Properties predicted by machine learning for possibly hypothetical materials (not simulated directly)

Calculations on N3O9PdRh3Sr2Zr3 (P212121) with ML-DFT (r2SCAN) yield a modulus of rigidity (G) of 72 GPa.